## BaO(100) [Fm-3m]/CdS(10-10) [P6_3mc] heterointerface
ML-r2SCAN+rVV10 with HSE06 band edges results
barrier height for holes going from BaO to CdS: 0.1 eV

## HfO2(10-1) [P2_1/c] on top of CuInSe2(101) [I-42d]
ML-r2SCAN+rVV10 results
remark: this method failed a lab check
work of separation: 0.8 J/m^2

## Na2HoPa5O15 (P4/mbm)
ML-hybrid DFT (HSE06) results
remark: 4f levels left out
predicted E_gap: 4.3 eV

## W3Ta on amorphous SiO2
ML-DFT (r2SCAN) results
remark: a learned potential made the glass
ideal work of separation with unrelaxed surfaces: 2.1 J/m^2

## LaRh2(111) [Fd-3m] on top of ZnSe(111)B [F-43m], fit 3
ML-r2SCAN+rVV10 results
remark: this method failed a lab check
work of separation: 2.3 J/m^2

## film of Ti3Se4(11-20) [P6_3/m] on KLaTe2(11-20) [R-3m], fit 2
ML-r2SCAN+rVV10 with HSE06 band edges results
remark: this method failed a lab check
electron Schottky barrier: 0.8 eV

## amorphous Y60La34Si6 oxide
ML-DFT (r2SCAN) results
remark: a learned potential made the glass
form. energy: -3.5 eV atom⁻¹

## K12Ra8Am3VO24 (C2/m)
ML-DFT (r2SCAN) results
modulus of rigidity: 28 GPa

## Ti3Zn3GaCu2Ir3 (P-42_1m)
ML-DFT (r2SCAN) results
formation energy per atom: -0.5 eV atom⁻¹

## Ba3MgSi2O8 (P-3), (10-10) surface plane
ML-DFT (r2SCAN) results
ionization energy: 4.4 eV

## CaSe(100) [Fm-3m]/ScTaO4(010) [P2/c] heterointerface
ML-r2SCAN+rVV10 with HSE06 band edges results
barrier height for holes going from CaSe to ScTaO4: 3.1 eV

## Rb2HfTe3 (P21/m), N on Te's site
ML-hybrid DFT (HSE06) results
remark: further charges may be stable
transition level ε(0/-) measured from the VBM: 0.2 eV

## a-Al0.44B0.31Ti0.25O1.625
ML-r2SCAN+rVV10 results
remark: a learned potential made the glass
density: 3.0 g/cm³

## BaZnTe2O7 (Ama2), fluorine incorporated on the oxygen sublattice (F_O)
ML-r2SCAN with HSE06 band edges results
remark: further charges may be stable
transition level ε(+/0) measured from the VBM: 2.6 eV

## Fm-3m Ir(110) on P63mc CdS(10-10)
ML-r2SCAN+rVV10 with HSE06 band edges results
remark: this method failed a lab check
electron Schottky barrier: 0.4 eV

## Ca4SbPO (I-4m2)
ML-DFT (r2SCAN) results
conduction-band effective mass: 0.4 m0

## Pd(111) on NaTaO3(001) (orthorhombic perovskite structure)
ML-r2SCAN+rVV10 results
remark: this method failed a lab check
work of separation: 1.0 J/m^2

## CH4O7P2Pu (P-1), (11-4) surface plane
an ML model of the study of adsorption in HSE06+D4 (starting from r2SCAN's structures) results
HSE06-D4 adsorption energy of OH: 1.4 eV

## SrFeSi4O10 (P2_12_12)
ML-hybrid DFT (HSE06) results
ion-clamped dielectric constant: 2.5

## Mo(P) alloy at 550 K
ML-DFT (r2SCAN) results
grain-boundary segregation free energy ΔG_seg: -1.8 eV

## K3In3Si20 (Pm-3n)
ML-GW (G₀W₀@r2SCAN) results
predicted E_gap: 1.1 eV

## ZrCuIn (P-62m), (11-20) surface plane
ML-DFT (r2SCAN) results
surface energy σ: 1.6 J/m^2

## AlAsP (50% P)/AlAsSb (93.75% Sb) heterostructure, (001) orientation, at the in-plane lattice constant of GaSb
ML-HSE06 + spin-orbit coupling results
remark: this method failed a lab check
barrier height for holes going from AlAs0.5P0.5 to AlAs0.0625Sb0.9375: -0.5 eV

## 1T-TaS2/1L-SnO contact
ML-r2SCAN+rVV10 with HSE06 band edges results
remark: this method failed a lab check
electron Schottky barrier: 2.8 eV

## bilayer AgSe2Cl
ML-r2SCAN+rVV10 results
remark: this method failed a lab check
work of separation: 0.30 J/m^2

## SrCu2O2 (I4_1/amd)
ML-DFT (r2SCAN) results
ion-clamped dielectric constant: 5.4

## BiSb3Te6 (Pmm2), neutral Bi vacancy, Bi-rich
ML-DFT (r2SCAN) results
formation enthalpy: 1.2 eV

## Nb2Ga2Fe2Co5Pt3 (P6_3/mmc), (10-11) surface plane
ML-DFT (r2SCAN) results
WF: 4.5 eV

## AgZn2AlSe4 (I-42m), missing aluminum atom (V_Al)
ML-hybrid DFT (HSE06) results
remark: further charges may be stable
transition level ε(+/0) measured from the VBM: 0.7 eV

## Cs2Cu3AlTe4 (Ibam)
ML-r2SCAN+rVV10 results
formation energy per atom: -0.6 eV atom⁻¹

## a-Sc0.64Al0.36O1.5
an ML model of a learned potential results
density: 3.6 g/cm³

## Mg5Sc6Si2Pd16 (Pbam)
ML-DFT (r2SCAN) results
free-carrier plasma frequency: 3.4 eV